formula  space group  system  functional  remark  result
SrMgSe2  P4/nmm  substitutional Ge impurity at the Mg site (Ge_Mg)  ML-hybrid DFT (HSE06)  further charges may be stable  (+/0) CTL above the VBM 0.89 eV
Cu5Hg2MnLa2Te10  C2  (010) surface  ML-DFT (r2SCAN)  -  adsorption energy of CO calculated with the r²SCAN functional -0.69 eV
Sr5TiAlInO10  R3m  -  ML-r2SCAN+U and HSE06  -  low-frequency dielectric constant 17.1
CuSnFeO6  P42nm  -  ML-hybrid DFT (HSE06)  -  estimated E_gap 1.14 eV
1L GeSe in contact with Re(10-10)  -  -  ML-r2SCAN+rVV10  -  unrelaxed work of adhesion 3.87 J m⁻²
CdTe0.25Se0.75/Cd0.6875Mg0.3125Se0.1875Te0.8125 heterojunction on CdTe(001)  -  -  ML-HSE06+SOC  this method failed a lab check  band offset VBM(CdSe0.75Te0.25) − VBM(Cd0.6875Mg0.3125Se0.1875Te0.8125) -0.02 eV
Zr3Ni6Ag2Au  Pm-3m  -  ML-DFT (r2SCAN)  -  plasma energy ħω_p 3.44 eV
BaPbLa2Al2O8  P-1  -  ML-DFT (r2SCAN)  -  formation energy per atom -3.14 eV atom⁻¹
film of crystalline TiN on a-HfO2  -  -  ML-DFT (r2SCAN)  a learned potential made the glass  unrelaxed W_sep 1.80 J m⁻²
interface between CuZn(110) and ilmenite-type MgTiO3(10−14)  -  -  ML-r2SCAN+rVV10  this method failed a lab check  interfacial work of separation 0.79 J m⁻²
Sr23PbHf4O32  Cmmm  -  ML-B3LYP  -  electronic contribution to the dielectric constant 3.39
Mg3Al2S6  R3  -  ML-DD-r2SCANH with spin-orbit coupling  -  estimated E_gap 5.03 eV